Machine-learning estimates, not calculations

SrCl$_{2}$ (110) [Fm$\bar{3}$m] covered by Co$_{2}$MnSi (110) [Fm$\bar{3}$m] by ML-estimated r2SCAN+rVV10 (remark: this method failed a lab check: work of separation) => interfacial work of separation 0.58 J/m^2
TiPtGe (100) [F$\bar{4}$3m] covered by AlInAs$_{2}$ (001) [P$\bar{4}$m2] [zincblende (100)] by ML-estimated r2SCAN+rVV10 => interfacial work of separation 1.83 J/m^2